Rough figures, taken from calculations and perturbed at random

4H-SiC, first-neighbour pair formed by a single C interstitial and the Ge_Si substitutional defect | approximate HSE06 | transition level for +1/0 relative to the VBM: 2.19 eV